# Machine-learning estimates for materials that may not exist

Crystal	Space group	Case	Method	Energy required to interchange two atoms on nearby lattice sites [eV]
Al2 N4 Si1 Zn1	I-42m	Al and Si on each other's sites, charge: 0	ML-r²SCAN	0.84
Au1 In1 Sc1	P-62c	Au and Sc on each other's sites, charge: 0	ML-r²SCAN	2.15